formula, functional, remark, interface separation energy [J/m^2]
tetragonal TiGa3(112) on a rhombohedral PdCoO2(0001) substrate, ML-r2SCAN+rVV10, this method failed a lab check, 4.91
"Fm-3m LiF(100) on F-43m InP(110), fit 2", ML-r2SCAN+rVV10, this method failed a lab check, 0.21
cubic Na(111) on a rhombohedral Fe2O3(0001) substrate, ML-r2SCAN+rVV10, this method failed a lab check, 2.12
tetragonal TaNi2(001) on a rhombohedral CdCl2(0001) substrate, ML-r2SCAN+rVV10, this method failed a lab check, 0.45
I4/mmm TiGa3(112) on Fd-3m C(111), ML-r2SCAN+rVV10, this method failed a lab check, 4.87
tetragonal Co2B(101) on a tetragonal Ag2ZnSnS4(001) substrate, ML-r2SCAN+rVV10, this method failed a lab check, 1.87
"P42/n Hf3Ge(100) on P6/mmm CoSn(10-10), fit 3", ML-r2SCAN+rVV10, this method failed a lab check, 3.68
orthorhombic Sr2PdO3(001) on a tetragonal CuInSe2(101) substrate, ML-r2SCAN+rVV10, this method failed a lab check, 0.55